compound	symmetry	method	electron effective mass m* [m₀]
Ag3Ga3W2O12	Ia-3d, No. 230	ML-r²SCAN+U	0.64